Surrogate-model predictions

1. alpha-aluminium oxide, Na interstitial next to Be incorporated on the Al sublattice ($\mathrm{Na_{i}}$–$\mathrm{Be_{Al}}$): ML-predicted HSE06 E$_b$ for E$_F$ = E$_v$ + E$_g$/2 (positive means attraction) 1.01 eV
2. o-hafnium dioxide (space group Pca2$_1$, No. 29), vanadium interstitial next to Ti incorporated on the Hf sublattice: ML-HSE06 E$_b$ for n-type limit, E$_F$ = E$_c$ (positive means attraction) -0.35 eV
3. 4H-SiC (space group P63mc), B on Si's site next to vanadium (V, which isn't a vacancy) on C's site: surrogate HSE06 E$_b$ for E$_F$ = E$_v$ + E$_g$/2 (positive means attraction) 1.89 eV